ML-r²SCAN+rVV10 gives Ir(100)/single-layer PtS₂ an energy per unit area to separate the interface into unrelaxed slabs of 2.19 J m⁻².
ML-r²SCAN+rVV10 gives Mg(0001)/single-layer PtS₂ an energy per unit area to separate the interface into unrelaxed slabs of 2.00 J m⁻².
ML-r²SCAN+rVV10 gives Cu(100)/single-layer SnSe₂ an energy per unit area to separate the interface into unrelaxed slabs of 3.07 J m⁻².
ML-r²SCAN+rVV10 predicts that Fe(110)/single-layer SnSe has an energy per unit area to separate the interface into unrelaxed slabs of 3.10 J m⁻².
ML-r²SCAN+rVV10 gives Bi(0001)/single-layer h-BN an energy per unit area to separate the interface into unrelaxed slabs of 0.23 J m⁻².
ML-r²SCAN+rVV10 gives NiAl(110)/single-layer BiOI an energy per unit area to separate the interface into unrelaxed slabs of 0.29 J m⁻².
ML-r²SCAN+rVV10 predicts that Sb(0001)/single-layer ZrNCl has an energy per unit area to separate the interface into unrelaxed slabs of 0.20 J m⁻².
ML-r²SCAN+rVV10 gives NiAl(110)/single-layer InSe an energy per unit area to separate the interface into unrelaxed slabs of 0.37 J m⁻².
ML-r²SCAN+rVV10 gives Ir(100)/single-layer ZrNCl an energy per unit area to separate the interface into unrelaxed slabs of 0.42 J m⁻².
ML-r²SCAN+rVV10 gives Cu₃Au(111)/single-layer GaSe an energy per unit area to separate the interface into unrelaxed slabs of 0.56 J m⁻².
ML-r²SCAN+rVV10 gives NiTe₂/single-layer phosphorene an energy per unit area to separate the interface into unrelaxed slabs of 0.34 J m⁻².
ML-r²SCAN+rVV10 gives Pt(111)/single-layer MoS₂ an energy per unit area to separate the interface into unrelaxed slabs of 1.22 J m⁻².
ML-r²SCAN+rVV10 predicts that Td-WTe₂/single-layer ZrNCl has an energy per unit area to separate the interface into unrelaxed slabs of 0.22 J m⁻².
ML-r²SCAN+rVV10 predicts that Cu₃Au(111)/single-layer WSi₂N₄ has an energy per unit area to separate the interface into unrelaxed slabs of 0.45 J m⁻².
ML-r²SCAN+rVV10 predicts that Cu₃Au(111)/single-layer MoSSe (Se side down) has an energy per unit area to separate the interface into unrelaxed slabs of 0.75 J m⁻².
ML-r²SCAN+rVV10 gives monolayer α-In2Se3 (octahedral In down) on Mo(111) an energy per unit area to separate the interface into unrelaxed slabs of 4.28 J m⁻².